crystal, functional, valence offset (film less substrate) [eV]
cubic ZnAl2O4(111)/cubic PbSe(100), ML-r²SCAN+rVV10 with HSE06 band edges, -2.7